Approximate values from a learned model for materials that may not exist (not first-principles results):

When the indium aluminum chromium selenide In2AlCrSe6 (C2/c, no. 15) is calculated with ML-r2SCAN+rVV10, the energy spacing of the two uppermost valence bands is 0.030 eV.